Surrogate-model predictions

cubic Ca₃PN(110) grown on orthorhombic InS(010) by ML-predicted r²SCAN+rVV10 => work of separation W_sep 1.04 J/m²
rhombohedral MoB₂(101̄1) grown on orthorhombic Fe₃Al₂Si₄(021) by ML-predicted r²SCAN+rVV10 => work of separation W_sep 4.4 J/m²
NiAl(110) on Si-ended Mo3Si(110) (A15 structure) by ML-predicted r²SCAN+rVV10 (remark: this method has passed no lab check, and failed one on pairs that react) => work of separation W_sep 3.06 J/m²
rhombohedral SrSn₂As₂(0001) grown on cubic Mo₃Ge(100) by ML-predicted r²SCAN+rVV10 => work of separation W_sep 2.24 J/m²
tetragonal Ti₅Se₄(110) grown on cubic Pd(111) by ML-predicted r²SCAN+rVV10 => work of separation W_sep 2.44 J/m²
cubic HfW₂(111) grown on cubic Ti₃AlC(111) by ML-predicted r²SCAN+rVV10 => work of separation W_sep 5.83 J/m²
cubic VH₂(111) grown on trigonal V₆C₅(0001) by ML-predicted r²SCAN+rVV10 => work of separation W_sep 4.54 J/m²
cubic TiW(110) [bcc (110)] grown on cubic Au(100) by ML-predicted r²SCAN+rVV10 => work of separation W_sep 4.13 J/m²
tetragonal Hf₂Si(001) grown on cubic NaBr(100) by ML-predicted r²SCAN+rVV10 (remark: this method failed a lab check: work of separation) => work of separation W_sep 0.56 J/m²
P63mc MoN(10-10) on P4mm BaTiO3(100) by ML-predicted r²SCAN+rVV10 (remark: this method failed a lab check: work of separation) => work of separation W_sep 2.32 J/m²
tetragonal Sn(101) grown on cubic TiCoSb(110) by ML-predicted r²SCAN+rVV10 (remark: this method failed a lab check: work of separation) => work of separation W_sep 1.79 J/m²
cubic LaH₂(110) grown on cubic Pd₃Sn(111) by ML-predicted r²SCAN+rVV10 => work of separation W_sep 1.88 J/m²
Pm-3m HfIr3(100) on Pnma NaMgF3(101) by ML-predicted r²SCAN+rVV10 (remark: this method failed a lab check: work of separation) => work of separation W_sep 1.55 J/m²
cubic YAg(111) grown on cubic Pt(111) by ML-predicted r²SCAN+rVV10 => work of separation W_sep 3.95 J/m²
P63/mmc Ta3AlC2(0001) on Pmmn RuB2(110) by ML-predicted r²SCAN+rVV10 => work of separation W_sep 5.64 J/m²
Al3Sc(111) on BaSO4(100) (baryte structure) by ML-predicted r²SCAN+rVV10 (remark: this method failed a lab check: a work of adhesion's change between two substrates) => work of separation W_sep 0.69 J/m²
Pnma LaInO3(100) on Fd-3m Ge(100) by ML-predicted r²SCAN+rVV10 => work of separation W_sep 1.23 J/m²
tetragonal Cu₂ZnSnS₄(001) grown on cubic CaO(100) by ML-predicted r²SCAN+rVV10 => work of separation W_sep 0.95 J/m²
cubic CoO(100) grown on tetragonal LaSF(001) by ML-predicted r²SCAN+rVV10 => work of separation W_sep 0.69 J/m²
Pt(111) in contact with Sb₂O₃(100) by ML-predicted r²SCAN+rVV10 (remark: this method failed a lab check: a work of adhesion's change between two substrates) => work of separation W_sep 0.9 J/m²
tetragonal NbGa₃(112) grown on cubic Ag(100) by ML-predicted r²SCAN+rVV10 => work of separation W_sep 2.12 J/m²
hexagonal NbAu₂(101̄1) grown on cubic ZrRu(110) by ML-predicted r²SCAN+rVV10 => work of separation W_sep 3.93 J/m²
tetragonal Ti₃Ge(110) grown on orthorhombic TiSi(110) by ML-predicted r²SCAN+rVV10 => work of separation W_sep 3.1 J/m²
Ni(001) in contact with Ta₃N₅(110) by ML-predicted r²SCAN+rVV10 (remark: this method failed its lab check) => work of separation W_sep 2.48 J/m²
cubic Co₂MnGa(110) grown on tetragonal Y₂BiO₂(001) by ML-predicted r²SCAN+rVV10 => work of separation W_sep 2.7 J/m²
tetragonal SrS₂(001) grown on orthorhombic BaCeO₃(001) by ML-predicted r²SCAN+rVV10 => work of separation W_sep 1.03 J/m²
hexagonal NbN(101̄0) grown on hexagonal SrAg₅(101̄0) by ML-predicted r²SCAN+rVV10 => work of separation W_sep 1.95 J/m²
Fm-3m NbC(100) on Pnma CoB(110) by ML-predicted r²SCAN+rVV10 => work of separation W_sep 2.94 J/m²
hexagonal K₃Sb(101̄0) grown on tetragonal NbBO₄(100) by ML-predicted r²SCAN+rVV10 => work of separation W_sep 0.67 J/m²
Co(0001) in contact with NiGe(111) by ML-predicted r²SCAN+rVV10 (remark: this method has passed no lab check, and failed one on pairs that react) => work of separation W_sep 3.4 J/m²
orthorhombic BaZnOS(010) grown on cubic AlSb(100) by ML-predicted r²SCAN+rVV10 => work of separation W_sep 0.77 J/m²
cubic ScPt(110) grown on cubic Fe(100) by ML-predicted r²SCAN+rVV10 => work of separation W_sep 3.2 J/m²